According to ML-r²SCAN+U, K2NaTlF6 (Immm) has a hole mass of 5.1 m_e.
At the ML-r²SCAN+rVV10 level, Rb3Dy2YTe6 (C2/m) shows a hole mass of 0.51 m_e.